Surrogate-model predictions for known or invented materials:

We ran ML-r²SCAN+U on CrCaF6 (R-3) (at 300 K) and found that its lattice contribution to the thermal conductivity is 1.76 W m-1 K-1.
When cubic MnCa3Sr3O8 (Fm-3m) (at 300 K) is calculated with ML-r²SCAN+U, the lattice contribution to the thermal conductivity is 6.2 W m-1 K-1.
We ran ML-r²SCAN on monoclinic ordered NiZr0.5Ti0.5O3 (P2_1/c) (at 300 K) and found that its lattice contribution to the thermal conductivity is 5.4 W m-1 K-1.
We ran ML-r²SCAN on orthorhombic WAlN3 (Pmma) (at 300 K) and found that its lattice contribution to the thermal conductivity is 33.7 W m-1 K-1.
When Ba2YTaO6 (I23) (at 300 K) is calculated with ML-r²SCAN, the lattice contribution to the thermal conductivity is 2.14 W m-1 K-1.
When Dy3NiAlS7 (P63) (at 300 K) is calculated with ML-r²SCAN, the lattice contribution to the thermal conductivity is 1.77 W m-1 K-1.
We ran ML-r²SCAN+U on monoclinic Cr2SrCl6 (C2/m) (at 300 K) and found that its lattice contribution to the thermal conductivity is 0.99 W m-1 K-1.
When cubic ordered CdS0.75Se0.25 (P-43m) (at 300 K) is calculated with ML-r²SCAN+rVV10, the lattice contribution to the thermal conductivity is 7.2 W m-1 K-1.
When Li2La3AgTe2Se4 (P-1) (at 300 K) is calculated with ML-r²SCAN+rVV10, the lattice contribution to the thermal conductivity is 1.20 W m-1 K-1.
We ran ML-r²SCAN on monoclinic TbGeF7 (P2_1) (at 300 K) and found that its lattice contribution to the thermal conductivity is 1.63 W m-1 K-1.
When triclinic Pd2Zn4Ra3S12 (P-1) (at 300 K) is calculated with ML-r²SCAN, the lattice contribution to the thermal conductivity is 1.23 W m-1 K-1.
We ran ML-r²SCAN on orthorhombic Y2SiO5 (Cmm2) (at 300 K) and found that its lattice contribution to the thermal conductivity is 3.22 W m-1 K-1.
When hexagonal Sc3AsSe6 (P6_3/mcm) (at 300 K) is calculated with ML-r²SCAN, the lattice contribution to the thermal conductivity is 1.61 W m-1 K-1.
When monoclinic NbYO4 (P2/c) (at 300 K) is calculated with ML-r²SCAN, the lattice contribution to the thermal conductivity is 6.9 W m-1 K-1.
When trigonal Cd2CaAs2 (P-3m1) (at 300 K) is calculated with ML-r²SCAN, the lattice contribution to the thermal conductivity is 2.54 W m-1 K-1.
We ran ML-r²SCAN on AmAsO4 (I41/a) (at 300 K) and found that its lattice contribution to the thermal conductivity is 6.2 W m-1 K-1.